Surrogate-model predictions

Q: What does ML-predicted r2SCAN+rVV10 give for Y₂BiO₂(101) [I4/mmm] with a NbIr(101) [P4/mmm] overlayer?
A: The work of separation W_sep is 1.97 J m-2.